Estimates for ideal, clean interfaces

Calculations on CoAl(110) on Pd2Si(10−11) (Fe2P structure) with ML-estimated r2SCAN+rVV10 (remark: this method has passed no lab check, and failed one on pairs that react) yield a work of separation of 3.1 J/m².
Calculations on Pnnm Pd2B(101) on R-3m LiPb(01-12) with ML-estimated r2SCAN+rVV10 yield a work of separation of 1.91 J/m².
Calculations on orthorhombic vanadium monoboride (001)/hexagonal Ta$_{2}$AlC (0001) with ML-estimated r2SCAN+rVV10 yield a work of separation of 5.57 J/m².
Calculations on rhombohedral PdCoO$_{2}$ (0001)/cubic YPd$_{3}$ (111) with ML-estimated r2SCAN+rVV10 yield a work of separation of 4.17 J/m².
Calculations on orthorhombic zirconium monosilicide (010)/rhombohedral antimony telluride (0001) with ML-estimated r2SCAN+rVV10 (remark: this method failed a lab check: work of separation) yield a work of separation of 0.66 J/m².
With ML-estimated r2SCAN+rVV10, we obtain for trigonal Ni$_{2}$In$_{3}$ (0001)/orthorhombic YCuS$_{2}$ (001) (remark: this method failed a lab check: work of separation) a work of separation of 0.8 J/m².
With ML-estimated r2SCAN+rVV10, we obtain for Cmcm ScGe(001) on Pnma SrCaSi(001) (remark: this method failed a lab check: work of separation) a work of separation of 1.18 J/m².
With ML-estimated r2SCAN+rVV10, we obtain for P63/mmc WSe2(0001) on Pnma CsPbBr3(010) a work of separation of 0.28 J/m².
Calculations on P-6m2 MoP(10-10) on P4/nmm Ta2Se(001) with ML-estimated r2SCAN+rVV10 yield a work of separation of 0.59 J/m².
With ML-estimated r2SCAN+rVV10, we obtain for Fm-3m VN(100) on P42/n Nb3Si(100) a work of separation of 2.84 J/m².
With ML-estimated r2SCAN+rVV10, we obtain for hexagonal LiPd (0001)/cubic calcium pyrotantalate (110) (remark: this method failed a lab check: work of separation) a work of separation of 0.94 J/m².
With ML-estimated r2SCAN+rVV10, we obtain for hexagonal molybdenum phosphide (0001)/cubic HfRu (100) a work of separation of 5.02 J/m².